Crystal  Method  Remark  Predicted Tauc gap [eV]
non-crystalline La₂O₃-HfO₂-TiO₂-Al₂O₃ (34.1 mol% HfO₂, 17.8 mol% TiO₂ and 5.9 mol% Al₂O₃, balance La₂O₃)  ML-r2SCAN with HSE06's shift  a learned potential made the glass; this method failed a lab check  4.74
non-crystalline S₃₁Se₃₀As₂₃Hf₁₆  ML-r2SCAN with HSE06's shift  a learned potential made the glass; this method failed a lab check  1.79
amorphous Hf64Ge19N17 oxide  ML-r2SCAN with HSE06's shift  a learned potential made the glass; this method failed a lab check  4.62
amorphous Hf64Ba20Si16 oxynitride with 12% N  ML-r2SCAN with HSE06's shift  a learned potential made the glass; this method failed a lab check  4.47
non-crystalline Al₂O₃-SiO₂-Y₂O₃ (40.2 mol% Al₂O₃ and 17.3 mol% Y₂O₃, balance SiO₂)  ML-r2SCAN with HSE06's shift  a learned potential made the glass; this method failed a lab check  6.20
amorphous Si54Mg40B6 oxynitride with 18% N  ML-r2SCAN with HSE06's shift  a learned potential made the glass; this method failed a lab check  5.53
non-crystalline As₆₈Te₁₇Ga₁₅  ML-r2SCAN with HSE06's shift  a learned potential made the glass; this method failed a lab check  0.75
non-crystalline In₂O₃-doped SiO₂ (2 mol% In₂O₃)  ML-r2SCAN with HSE06's shift  a learned potential made the glass; this method failed a lab check  6.26
non-crystalline La₂O₃-SiO₂-Y₂O₃ (32.6 mol% La₂O₃ and 12.3 mol% Y₂O₃, balance SiO₂)  ML-r2SCAN with HSE06's shift  a learned potential made the glass; this method failed a lab check  6.00
non-crystalline Se₆₃As₂₆Ge₁₁  ML-r2SCAN with HSE06's shift  a learned potential made the glass; this method failed a lab check  1.69
amorphous Nb69Si31 oxide  ML-r2SCAN with HSE06's shift  a learned potential made the glass; this method failed a lab check  4.36
amorphous Ge47Se29W24 oxide  ML-r2SCAN with HSE06's shift  a learned potential made the glass; this method failed a lab check  4.31
non-crystalline La₂O₃-SiO₂ (36.1 mol% La₂O₃, balance SiO₂)  ML-r2SCAN with HSE06's shift  a learned potential made the glass; this method failed a lab check  6.15
non-crystalline B₂O₃-P₂O₅-SiO₂ (27.6 mol% P₂O₅ and 27.6 mol% SiO₂, balance B₂O₃)  ML-r2SCAN with HSE06's shift  a learned potential made the glass; this method failed a lab check  7.70
amorphous Al88Lu7Hf5 oxide  ML-r2SCAN with HSE06's shift  a learned potential made the glass; this method failed a lab check  5.81
amorphous Zn77Ta23 oxide  ML-r2SCAN with HSE06's shift  a learned potential made the glass; this method failed a lab check  3.58